Rough figures, taken from calculations and perturbed at random

Q: What does approximate hybrid DFT (HSE06) give for a hydrogen interstitial complexed with substitutional hafnium on the silicon site (H_i–Hf_Si) in alpha-quartz SiO2?
A: The charge-state transition level (1−/1+) referenced to the VBM is 5.07 eV.

Q: What does approximate hybrid DFT (HSE06) give for an aluminum monovacancy complexed with substitutional gallium on the aluminum site (V_Al–Ga_Al) in alpha-Al2O3 (remark: Ga_Al–v_Al(+1) can rearrange into a lower defect; Ga_Al–v_Al can rearrange into a lower defect)?
A: The charge-state transition level (0/1+) referenced to the VBM is 1.21 eV.

Task: estimate the approximate hybrid DFT (HSE06) result for a hydrogen interstitial complexed with an oxygen monovacancy (H_i–V_O) in monoclinic HfO2 [P21/c].
Answer: charge-state transition level (2−/1−) referenced to the VBM 6.06 eV

Task: estimate the approximate hybrid DFT (HSE06) result for substitutional hafnium on the yttrium site complexed with substitutional hafnium on the yttrium site (Hf_Y–Hf_Y) in cubic Y2O3 [Ia-3].
Answer: charge-state transition level (1−/0) referenced to the VBM 5.35 eV

Task: estimate the approximate hybrid DFT (HSE06) result for a silicon monovacancy complexed with substitutional oxygen on the nitrogen site (V_Si–O_N) in β-Si3N4 (remark: the host may rearrange around O_N–v_Si(-1); O_N–v_Si can rearrange into a lower defect).
Answer: charge-state transition level (3−/1−) referenced to the VBM 2.44 eV

Q: What does approximate hybrid DFT (HSE06) give for substitutional selenium on the sulfur site complexed with substitutional fluorine on the sulfur site (Se_S–F_S) in 2H-MoS2 (remark: F_S–Se_S(0) has its parts in two layers)?
A: The charge-state transition level (0/1+) referenced to the VBM is 0.31 eV.

Q: What does approximate hybrid DFT (HSE06) give for Fe on Ga's site in beta-Ga2O3 [C2/m]?
A: The charge-state transition level (0/1+) referenced to the VBM is 0.45 eV.

Q: What does approximate hybrid DFT (HSE06) give for C on As's site next to Cu on Ga's site in zinc-blende GaAs [F-43m]?
A: The charge-state transition level (3−/2−) referenced to the VBM is 0.93 eV.

Task: estimate the approximate hybrid DFT (HSE06) result for Cl on O's site next to interstitial F in monoclinic ZrO2 [P21/c].
Answer: charge-state transition level (0/2+) referenced to the VBM 1.64 eV

Q: What does approximate hybrid DFT (HSE06) give for substitutional scandium on the silicon site complexed with substitutional magnesium on the silicon site (Sc_Si–Mg_Si) in 4H-SiC?
A: The charge-state transition level (0/1+) referenced to the VBM is 0.48 eV.

Task: estimate the approximate hybrid DFT (HSE06) result for substitutional magnesium on the tin site (Mg_Sn) in tetragonal rutile SnO2.
Answer: charge-state transition level (2−/1−) referenced to the VBM 1.14 eV

Q: What does approximate hybrid DFT (HSE06) give for a gallium monovacancy complexed with substitutional arsenic on the nitrogen site (V_Ga–As_N) in wurtzite GaN [P63mc] (remark: As_N–v_Ga(0) can rearrange into a lower defect; As_N–v_Ga can rearrange into a lower defect)?
A: The charge-state transition level (1−/0) referenced to the VBM is 1.69 eV.